Provenance: each value below was estimated by a machine-learned model emulating the named method, and none was calculated or measured. Some random noise has been added.

ML-estimated HSE06 | the nearest-neighbour pair of the Bi_Ti substitutional defect and an empty O lattice site in TiO2 (I41/amd) | binding energy (energy released when two neutral defects form a neutral pair) | 2.5 eV
The ML-estimated HSE06 result for the pair binding strength (energy by which the neutral pair lies below its separate neutral constituents) of a defect pair in silicon with interstitial Ta next to a single Al atom replacing Si is 1.50 eV.
Question: For the nearest-neighbour configuration of Co on a host lattice site and a substitutional Mn atom in silicon, what is the defect binding energy (pair and separate parts all uncharged, positive means bound) in ML-estimated HSE06? Answer: 1.4 eV.
Density functional theory with ML-estimated r2SCAN puts the segregation energy per dopant atom for amorphous Al0.8Y0.2O1.5 on Ge(001) with a substitutional As atom at the interface (remark: an idealized interface; a learned potential made the glass) at about -0.60 eV.
According to ML-estimated r2SCAN+rVV10, the work of separation (relaxed, with the impurity staying on whichever surface gives the lower energy) for a film of In(101) on HfO2(-111) (baddeleyite structure) with an amount of C equivalent to 1/2 ML at the interface (remark: this method failed a lab check: a work of adhesion's change between two substrates) equals 0.5 J/m².
We consider a complex of an interstitial B atom and the Mn-on-Si substitution at nearest-neighbour separation in SiGe (F-43m), for which the ML-estimated HSE06 defect binding energy (pair and separate parts all uncharged, positive means bound) is 3.79 eV.
The pair binding energy that ML-estimated HSE06 assigns to MoS2 (P63/mmc) containing a vacant Mo site and a single S interstitial as nearest neighbours (remark: all defects neutral) is about 2.95 eV.
Applied to Mo(110) on Pd2Si(10-11) (Fe2P structure) with a sheet density of 4.7e14 H atoms per cm² where the two meet (remark: this method has passed no lab check, and failed one on pairs that react), ML-estimated r2SCAN+rVV10 gives the relaxed work of separation (cost per unit area of detaching the film, with the impurity on the more favourable face) as 3.1 J/m².
Here the pair stabilization energy (energy saved by combining two neutral defects into a neutral complex) for the 1NN complex of Mg substituting for Si with the Sc-on-Ge substitution in SiGe (F-43m) is given by ML-estimated HSE06 as 1.76 eV.
Evaluating the defect-pair binding energy (all species neutral, positive for attraction) for the nearest-neighbour pair of Ti substituting for Te and an added Ti atom on top of the layer in monolayer MoTe2 with ML-estimated HSE06 gives 1.0 eV.
The entry for an interstitial S atom in the interfacial region of Pt2Si/SiGe(110) (remark: an idealized interface) records the ML-estimated r2SCAN segregation energy (best interface site versus semiconductor bulk, negative values favour pile-up) as -1.43 eV.
For a pair of adjacent defects in SiGe, ordered as zinc blende (the real alloy is random) comprising Ru on the Si sublattice and Zn occupying one Ge site, the binding energy (separated minus paired, all defects neutral) at the ML-estimated HSE06 level of theory is about 0.1 eV.
For substitutional Be on the Si site at the junction of K and Si(111) (remark: an idealized interface), the ML-estimated r2SCAN energy of segregation (dopant at the optimal interface site minus dopant in the semiconductor) is about -1.3 eV.
The short answer is that the ML-estimated HSE06 pair stabilization energy (energy saved by combining two neutral defects into a neutral complex) for the first-neighbour pair formed by the Nb_C substitutional defect and an extra Cr atom between lattice sites in diamond is 2.71 eV.
Method: ML-estimated HSE06; property: defect-pair binding energy (all species neutral, positive for attraction); structure: the first-neighbour pair formed by one Li atom adsorbed on the sheet and an added C atom on top of the layer in monolayer WSe2; value: 2.6 eV.
The ML-estimated HSE06 neutral-state binding energy for Li on the Ge sublattice directly beside a single La atom replacing Ge in Ge (Fd-3m) is about 2.7 eV.
Q: What is the ML-estimated r2SCAN+rVV10 impurity-modified work of separation for the interface between Mo(110) and V-ended cubic perovskite-type SrVO3(001) containing 9.1 atoms/nm² of N (remark: this method has passed no lab check, and failed one on pairs that react)? A: about 1.2 J/m².
